formula; method; remark; work of separation W_sep [J/m²]
AgMg(110)/TaC(001) (rock salt structure); ML-r2SCAN+rVV10; this method failed a lab check; 1.65
Pb(001) on Sn-ended CaSnO3(010) (orthorhombic perovskite structure); ML-r2SCAN+rVV10; this method failed a lab check; 0.81
Sn(100)/Mo-terminated MoC(0001) (tungsten carbide structure); ML-r2SCAN+rVV10; this method failed a lab check; 3.09
Pt(111) on N-ended Ti3AlN(111) (antiperovskite structure); ML-r2SCAN+rVV10; this method failed a lab check; 4.61
Pd(111)/Ni2B(101) (CuAl2 structure); ML-r2SCAN+rVV10; this method failed a lab check; 4.07
TiN(001)/BeAl2O4(101) (olivine structure); ML-r2SCAN+rVV10; this method failed a lab check; 1.32
AgMg(110) on SrF2(110) (fluorite structure); ML-r2SCAN+rVV10; this method failed a lab check; 0.63
Al(111) on Ta2Si(101) (CuAl2 structure); ML-r2SCAN+rVV10; this method failed a lab check; 3.32
Mo(110) on Ga-ended Ti2GaC(0001) (211 MAX structure); ML-r2SCAN+rVV10; this method failed a lab check; 4.25
Au(111)/Ti-terminated Ti5Si3(0001) (Mn5Si3 structure); ML-r2SCAN+rVV10; this method failed a lab check; 3.33
Cr(110)/Ta-terminated Ta2B(001) (CuAl2 structure); ML-r2SCAN+rVV10; this method failed a lab check; 4.64
Os(0001)/AlPO4(10−12) (berlinite structure); ML-r2SCAN+rVV10; this method failed a lab check; 0.97
CuPd(110) on LaGaO3(120) (orthorhombic perovskite structure); ML-r2SCAN+rVV10; this method failed a lab check; 1.35
Ir(001) on ZnTiO3(10−14) (ilmenite structure); ML-r2SCAN+rVV10; this method failed a lab check; 1.66
Pb(111)/OsO2(110) (rutile structure); ML-r2SCAN+rVV10; this method failed a lab check; 1.54
Rh(001) on B-ended W2B(001) (CuAl2 structure); ML-r2SCAN+rVV10; this method failed a lab check; 5.34
CuZn(110)/LaOBr(001) (matlockite structure); ML-r2SCAN+rVV10; this method failed a lab check; 0.27
Rh(001)/KCl(110) (rock salt structure); ML-r2SCAN+rVV10; this method failed a lab check; 0.68
Sb(0001)/Al-terminated Ti2AlC(0001) (211 MAX structure); ML-r2SCAN+rVV10; this method failed a lab check; 0.81
TiN(001)/NbC(110) (rock salt structure); ML-r2SCAN+rVV10; this method failed a lab check; 2.70
CuAu(101)/Sr-terminated SrMoO3(001) (cubic perovskite structure); ML-r2SCAN+rVV10; this method failed a lab check; 1.31
Tl(0001)/ZnO(11−20) (wurtzite structure); ML-r2SCAN+rVV10; this method failed a lab check; 0.75
Rh(001)/N-terminated Ta2N(11−21) (ε-Fe2N structure); ML-r2SCAN+rVV10; this method failed a lab check; 3.79
Ca(111)/MoSi-terminated Mo3Si(001) (A15 structure); ML-r2SCAN+rVV10; this method failed a lab check; 2.27
Fe(110) on Nb-ended NbB2(0001) (aluminium diboride structure); ML-r2SCAN+rVV10; this method failed a lab check; 5.21
Zr(0001)/TiC(001) (rock salt structure); ML-r2SCAN+rVV10; this method failed a lab check; 3.56
Zr(0001)/AlPO4(10−12) (berlinite structure); ML-r2SCAN+rVV10; this method failed a lab check; 1.79
Ga(010)/Ti-terminated Ti2AlC(0001) (211 MAX structure); ML-r2SCAN+rVV10; this method failed a lab check; 3.71
Ni(001) on TaB(101) (CrB structure); ML-r2SCAN+rVV10; this method failed a lab check; 4.75
Nb(110)/Ga2O3(0001) (corundum structure); ML-r2SCAN+rVV10; this method failed a lab check; 2.16
TiN(001)/Nb2O5(110) (B-type pentoxide structure); ML-r2SCAN+rVV10; this method failed a lab check; 1.36
Tl(0001) on SrF2(110) (fluorite structure); ML-r2SCAN+rVV10; this method failed a lab check; 0.34